Approximate values from a learned model for possibly hypothetical materials:

compound & symmetry & case & method & remark & result \\
\hline
Li$_{12}$Ge$_2$S$_5$ & R$\bar{3}$m & Al incorporated on the Ge sublattice (AlGe) & ML-HSE06 hybrid DFT & further charges may be stable & (-/0) level relative to the valence band maximum 0.91 eV \\
W (110)/C (111) (diamond structure) stack & - & - & ML-r2SCAN+rVV10 & this method failed a lab check & ideal work of separation (W$_{sep}$) 2.99 J/m2 \\
RhO$_2$/β-Ga$_2$O$_3$ ($\bar{2}$01) interface & - & - & ML-r2SCAN with HSE06 band edges & this method failed a lab check & n-type SBH 2.03 eV \\
Fm-3m Cu(111) on C2/c PrNbO4(22-1) & - & - & ML-r2SCAN+rVV10 & this method failed a lab check & separation work 1.00 J/m2 \\
Ra14Sr3Zn7Ge14P2 & Ibam & - & ML-HSE06 hybrid DFT & - & predicted band gap E$_g$ 0.04 eV \\
Li2CuSiO4 & Pmn21 & neutral O vacancy, O-rich & ML-r2SCAN meta-GGA & - & defect formation energy 4.47 eV \\
KNbN$_2$ & C2/c & - & ML-HSE06 hybrid DFT & - & predicted band gap E$_g$ 2.92 eV \\
amorphous Ag12Ge27Si9S52 & - & - & ML-r2SCAN+rVV10 & a learned potential made the glass & energy of formation ΔE$_f$ -0.26 eV/atom \\
ordered CdTe$_{0.2}$S$_{0.8}$ & I$\bar{4}$ & - & ML-r2SCAN+rVV10 & - & m$_e$* 0.146 m0 \\
P$_{0.59}$Nb$_{0.41}$O$_x$N$_y$ glass (N/(N+O) = 0.5) & - & - & ML-r2SCAN with HSE06's shift & a learned potential made the glass; this method failed a lab check & predicted optical gap E$_{opt}$ from Tauc extrapolation 3.16 eV \\
NaCdWReO8 & I-4 & - & ML-r2SCAN meta-GGA & - & predicted band gap E$_g$ 3.49 eV \\
RbAlAg2O8 & Cc & - & ML-r2SCAN+U & without LO-TO splitting & highest optical phonon frequency at Γ 1045 cm^-1 \\
ThOSe (001) (P4/nmm) on top of Ga$_3$PO$_7$ (11$\bar{2}$0) (R3m) & - & - & ML-r2SCAN+rVV10 & this method failed a lab check & separation work 1.25 J/m2 \\
Co$_6$RuZn(221) slab & Pm$\bar{3}$ & - & ML-r2SCAN meta-GGA & - & workfunction 4.60 eV \\
Ca$_2$SnGeS$_4$ & Cm & - & ML-evGW0 & - & predicted band gap E$_g$ 1.49 eV \\
CuV$_2$Se$_4$ & I4$_1$/amd & - & ML-HSE06 hybrid DFT & - & predicted band gap E$_g$ 0.00 eV \\
Mn & P4$_1$32 & isolated Rh solute atom & ML-r2SCAN meta-GGA & - & solution energy relative to the elemental solute -0.98 eV \\
Nb$_2$O$_5$-SiO$_2$ glass (46.2 mol% SiO$_2$, balance Nb$_2$O$_5$) & - & - & ML-r2SCAN+rVV10 & a learned potential made the glass & ρ 3.55 g/cm^3 \\
PbTaO3F & P21/c & - & ML-r2SCAN meta-GGA & - & m$_e$* 1.45 m0 \\
Sc (0001)/N-terminated Ta$_2$N (0001) (ε-Fe2N type) stack & - & - & ML-r2SCAN+rVV10 & this method failed a lab check & ideal work of separation (W$_{sep}$) 4.98 J/m2 \\
In(SO$_4$)(OH) & Ama2 & - & ML-r2SCAN meta-GGA & - & bulk modulus B$_0$ 61 GPa \\
C13H10Cl2O3S & P-1 & - & ML-r2SCAN+rVV10 & - & predicted band gap E$_g$ 3.52 eV \\
Ba$_3$Zn$_2$Ag$_6$Au$_3$ & C2/m & - & ML-r2SCAN meta-GGA & - & plasma energy 3.67 eV \\
CaPd$_2$Ge & Pnma & single Ge ↔ Pd site swap, charge: 0 & ML-r2SCAN meta-GGA & - & formation energy of a close antisite pair 1.33 eV \\